Surrogate-model predictions:

crystal  space group  functional  remark  result
interface of β-In0.5Al0.5GaO3 with β-Al0.5In0.25Ga1.25O3 on β-AlGaO3(001)  -  an ML model of a dielectric-dependent hybrid with spin–orbit coupling  this method failed a lab check  valence-band offset (β-Al0.5In0.5GaO3 minus β-Al0.5In0.25Ga1.25O3) 0.20 eV
La2Zr3Cu6Sn3  F-43m  ML-r2SCAN meta-GGA  -  bulk modulus 100 GPa